Values estimated by a neural network for real and hypothetical materials:

trigonal In<sub>2</sub>WN<sub>2</sub> (P-3m1), neutral nitrogen-site vacancy (VN), N-rich conditions by ML-r²SCAN -> formation energy 1.58 eV
monoclinic Ti<sub>3</sub>In<sub>4</sub>GeO<sub>14</sub> (C2/m), neutral oxygen-site vacancy (VO), O-rich conditions by ML-HSE -> formation energy 3.94 eV
cubic Li<sub>7</sub>Hg<sub>4</sub>LaTe<sub>4</sub> (P-43m), neutral tellurium-site vacancy (VTe), Te-rich conditions by ML-r2SCAN+rVV10 -> formation energy 3.44 eV
NiSi2 (Fm-3m), neutral Si vacancy, Si-rich by ML-r²SCAN -> formation energy 0.42 eV
monoclinic Cu<sub>2</sub>LiGaTe<sub>2</sub>Se<sub>2</sub> (C2), neutral copper-site vacancy (VCu), Cu-rich conditions by ML-r2SCAN+rVV10 -> formation energy 1.21 eV
tetragonal Rb<sub>10</sub>Hg<sub>3</sub>Cl<sub>16</sub> (I4/m), neutral chlorine-site vacancy (VCl), Cl-rich conditions by ML-r2SCAN+rVV10 -> formation energy 2.53 eV
tetragonal Fe<sub>6</sub>CrO<sub>8</sub> (I422), neutral oxygen-site vacancy (VO), O-rich conditions by ML-r²SCAN -> formation energy 4.37 eV
tetragonal CoFeN<sub>2</sub> (P-4m2), neutral iron-site vacancy (VFe), Fe-rich conditions by ML-r²SCAN -> formation energy 3.00 eV
orthorhombic LiCuAl<sub>2</sub>S<sub>4</sub> (Pmn2<sub>1</sub>), neutral sulfur-site vacancy (VS), S-rich conditions by ML-r²SCAN -> formation energy 3.82 eV
YSi (Cmcm), neutral Y vacancy, Y-rich by ML-r²SCAN -> formation energy 3.45 eV
cubic CaS (Fm-3m), neutral sulfur-site vacancy (VS), S-rich conditions by ML-r²SCAN -> formation energy 5.37 eV
Mo2Sn (Pmmn), neutral Sn vacancy, Sn-rich by ML-r²SCAN -> formation energy 1.92 eV
Hf3Ti2TaN6 (Cm), neutral N vacancy, N-rich by ML-r²SCAN -> formation energy 2.63 eV
Ir19Hf17Ga25 (Cm), neutral Ir vacancy, Ir-rich by ML-r²SCAN -> formation energy 0.35 eV
rhombohedral ZrTa<sub>2</sub>C<sub>2</sub> (R3m), neutral zirconium-site vacancy (VZr), Zr-rich conditions by ML-r²SCAN -> formation energy 5.38 eV
orthorhombic RbNbN<sub>2</sub> (Pbca), neutral nitrogen-site vacancy (VN), N-rich conditions by ML-r²SCAN -> formation energy 3.62 eV
orthorhombic BaAgAs<sub>3</sub>O<sub>9</sub> (P2<sub>1</sub>2<sub>1</sub>2<sub>1</sub>), neutral arsenic-site vacancy (VAs), As-rich conditions by ML-r²SCAN -> formation energy 6.26 eV
Ca8Al3InSb4Se6 (P63/mmc), neutral Se vacancy, Se-rich by ML-r²SCAN -> formation energy 5.18 eV
triclinic Cu<sub>2</sub>CSe<sub>3</sub> (P-1), neutral copper-site vacancy (VCu), Cu-rich conditions by ML-r²SCAN -> formation energy 0.33 eV
tetragonal La<sub>2</sub>Ni<sub>3</sub>Sb<sub>4</sub> (P-4m2), neutral nickel-site vacancy (VNi), Ni-rich conditions by ML-r²SCAN -> formation energy 0.41 eV
monoclinic Rb<sub>4</sub>Pa<sub>3</sub>Si<sub>4</sub>O<sub>17</sub> (C2/m), neutral rubidium-site vacancy (VRb), Rb-rich conditions by ML-r²SCAN -> formation energy 1.33 eV
Y2Rh2Mg (Immm), neutral Y vacancy, Y-rich by ML-r²SCAN -> formation energy 3.11 eV
orthorhombic Be<sub>3</sub>Se<sub>2</sub>S (Cmc2<sub>1</sub>), neutral beryllium-site vacancy (VBe), Be-rich conditions by ML-r2SCAN+rVV10 -> formation energy 4.32 eV
CaScNi (Cmcm), neutral Ca vacancy, Ca-rich by ML-r²SCAN -> formation energy 1.64 eV
triclinic Hf<sub>5</sub>N<sub>4</sub>H<sub>8</sub> (P-1), neutral nitrogen-site vacancy (VN), N-rich conditions by ML-r²SCAN -> formation energy 3.54 eV
tetragonal V<sub>2</sub>Mn<sub>3</sub>Zn (P4/mmm), neutral zinc-site vacancy (v<sub>Zn</sub>), Zn-rich conditions by ML-r²SCAN -> formation energy 2.03 eV
PdRu2O6 (P321), neutral O vacancy, O-rich by ML-r²SCAN -> formation energy 2.79 eV
triclinic Sr<sub>3</sub>Ca<sub>2</sub>Mg<sub>3</sub>Cu<sub>4</sub>O<sub>12</sub> (P1), neutral calcium-site vacancy (VCa), Ca-rich conditions by ML-r²SCAN -> formation energy 7.41 eV
rhombohedral TiSbO<sub>3</sub> (R-3), neutral oxygen-site vacancy (VO), O-rich conditions by ML-r2SCAN+U -> formation energy 4.92 eV
trigonal Sr<sub>3</sub>Ga<sub>3</sub>SbGe<sub>2</sub>O<sub>14</sub> (P321), neutral germanium-site vacancy (VGe), Ge-rich conditions by ML-r²SCAN -> formation energy 9.51 eV
CsEu(NH2)3 (C2/c), neutral N vacancy, N-rich by ML-r²SCAN -> formation energy 1.25 eV
Sr8As2S5 (C2/m), neutral S vacancy, S-rich by ML-r²SCAN -> formation energy 5.21 eV